Machine-learning estimates for real and hypothetical materials:

We ran ML-DFT-r2SCAN on Sc5Co4Ge [P4/mmm] and found that its stiffness coefficient c13 is 57 GPa. We ran ML-DFT-r2SCAN on ordered BaGe0.5Si1.5 [Pmm2] and found that its stiffness coefficient c13 is 31 GPa. When ScV6Ga6 [Immm] is calculated with ML-DFT-r2SCAN, the stiffness coefficient c13 is 66 GPa. When Y2AuSi2 [C2/m] is calculated with ML-DFT-r2SCAN, the stiffness coefficient c13 is 52 GPa.